| Compound | Space group | Functional | R at λ = 633 nm [%] |
|---|---|---|---|
| scandium nickel phosphide (ScNi6P4) | P-6 | ML-r2SCAN meta-GGA | 47.3 |